Learned estimates of DFT results (not calculations).

We ran ML-r2SCAN+rVV10 on C$_{13}$H$_{11}$N$_3$O$_5$ (P2$_1$) and found that its enthalpy of formation is -0.16 eV per atom.

We ran ML-r2SCAN+rVV10 on Sr2HgSe3 (Cc) and found that its enthalpy of formation is -1.55 eV per atom.

When CdScAsSe (R3m) is calculated with ML-HSE06+D3, the enthalpy of formation is -1.07 eV per atom.

We ran ML-r2SCAN meta-GGA on WNi$_{15}$Al$_4$ (P4/mmm) and found that its enthalpy of formation is -0.36 eV per atom.

When Na3CrF4 (Fmmm) is calculated with ML-r2SCAN+U, the enthalpy of formation is -2.64 eV per atom.

We ran ML-r2SCAN meta-GGA on Zr4Ge5Pd6Au5 (Ibam) and found that its enthalpy of formation is -0.57 eV per atom.

We ran ML-HSE06 hybrid DFT on Ca$_3$MgS$_4$ (Cmmm) and found that its enthalpy of formation is -2.11 eV per atom.

When Li$_2$BeGeSe$_4$ (I-4) is calculated with ML-r2SCANh, the enthalpy of formation is -0.96 eV per atom.